Calculated results with some random noise added

compound & symmetry & system & functional & remark & result \\
\hline
hexagonal BN & - & B_N-Mg_B complex & approximate HSE06 & - & energy released by the reaction B_N(0) + Mg_B(+1) → B_N–Mg_B(+1) 5.01 eV \\
wurtzite GaN & - & C occupying one N site and a single Zn atom replacing Ga on neighbouring sites & approximate HSE06 & - & charge-neutral pair binding energy 0.6 eV \\
silicon & - & nearest-neighbor pair of a V_Si vacancy and phosphorus at a silicon site & approximate HSE06 & the host may rearrange around v_Si(-2) & binding energy of the -1 complex 1.32 eV \\
TiO2 & - & Ta_Ti–V_Ti pair, q = -3, anatase & approximate HSE06 & The r2SCAN search in 96 sites also met a path whose top is at only about 2.3 eV & kinetic barrier to long-range diffusion (along [1 0 0]) 2.88 eV \\
zinc-blende GaAs & - & interstitial H atom directly beside a single H interstitial & approximate HSE06 & - & pair binding energy at total charge 0 2.08 eV \\
LaAlO3 & - & Ti in interstitial configuration in the +2 charge state, rhombohedral & approximate HSE06 & At the highest saddle the closed shell isn't the lowest electronic state; If the spin changes on the way, to 2 unpaired electrons, the barrier in r2SCAN could be as low as 0.64 eV; If the spin changes on the way, to 2 unpaired electrons, the barrier in HSE06 could be as low as 0.59 eV & migration barrier (along [1 2 -1]) 1.02 eV \\
monoclinic HfO2 & P21/c & single Sr atom replacing Hf as a nearest neighbour of the Sr-on-Hf substitution & approximate HSE06 & the host may rearrange around Sr_Hf–Sr_Hf(+1); a lower state of Sr_Hf–Sr_Hf(+1) may be missing; the host may rearrange around Sr_Hf–Sr_Hf(0) & ε(+1/0) referenced to the valence band edge 0.34 eV \\
α-quartz SiO2 & - & nearest-neighbour configuration of a single S atom replacing O and the C_O substitutional defect & approximate HSE06 & C_O–S_O(+3) may not be converged; S_O(+2) may not be converged; the host may rearrange around S_O(+2) & Fermi-level-dependent binding energy at the valence band's top 0.79 eV \\
Hf0.5Zr0.5O2 in hafnia's polar orthorhombic form, with Hf and Zr in alternate (001) planes & - & W on Hf's site & approximate HSE06 & some electrons of W_Hf(-3) may be the host's own; some electrons of W_Hf(-4) may be the host's own & -3/-4 ionization level above the VBM 5.36 eV \\
alpha-Al2O3 & R-3c & nearest-neighbor pair of the aluminum vacancy and carbon at an aluminum site & approximate HSE06 & - & location of ε(+2/+1) above the valence band edge 0.6 eV \\
zinc-blende InP & F-43m & V_In-V_P complex & approximate HSE06 & - & ε(0/-2) above the valence band maximum 1.02 eV \\
ZnO & P63mc & tin hopping via vacancies, wurtzite, on Zn's site, paired with a vacancy of Zn, charge 0 & approximate HSE06 & - & activation energy for migration (within the (0 0 1) plane) 1.31 eV \\